Predictions of a model fitted to DFT for known or invented materials (not calculations):

- VPt/Si(111) contact: ML-DFT (r2SCAN) interface energy per unit area 0.00 J/m2
- Rh2Sn/InGaP2(110) contact: ML-DFT (r2SCAN) interface energy per unit area 0.17 J/m2
- HfGe2/ZnSe(001) contact: ML-DFT (r2SCAN) interface energy per unit area -0.15 J/m2
- Be2Fe on F-terminated diamond(110): ML-DFT (r2SCAN) interface energy per unit area -2.74 J/m2
- MoB/6H-SiC(000-1) contact: ML-DFT (r2SCAN) interface energy per unit area 2.41 J/m2
- Yb/β-Ga2O3(-201) contact: ML-DFT (r2SCAN) interface energy per unit area -6.57 J/m2
- ZrAl3 on AlGaN2(000-1): ML-DFT (r2SCAN) interface energy per unit area 0.46 J/m2
- Nb3In/ZnO(000-1) contact: ML-DFT (r2SCAN) interface energy per unit area -1.62 J/m2
- YPt2 on ZnTe(110): ML-DFT (r2SCAN) interface energy per unit area 0.31 J/m2
- Ti3Pd5 on Si(110), with segregated Ge: ML-DFT (r2SCAN) interface energy per unit area 0.04 J/m2
- AuGa2/GaP(100) contact: ML-DFT (r2SCAN) interface energy per unit area 0.86 J/m2
- Pt2Ga3/α-Ga2O3(11-20) contact: ML-DFT (r2SCAN) interface energy per unit area 1.17 J/m2